# Neural-network predictions for known or invented materials (not calculations)

[an ML model of the study of adsorption in HSE06 (starting from r2SCAN+rVV10's structures)] Sr₃Y₂P₄(112̄0) surface [R3, No. 146]: energy of adsorption of CO from the Heyd–Scuseria–Ernzerhof (HSE06) functional = -0.89 eV
[ML-HSE06 hybrid DFT] La₃GaO₆ [Ia3̄, No. 206], native O interstitial (remark: further charges may be stable): charge-state transition level (1+/0) referenced to the VBM = 0.53 eV
[ML-HSE06 hybrid DFT] Tb3ScO6 [R-3]: high-frequency relative permittivity = 3.64
[ML-r2SCAN+rVV10] C8H4N4O2Sn [C2221]: formation energy from the elements = -0.10 eV atom⁻¹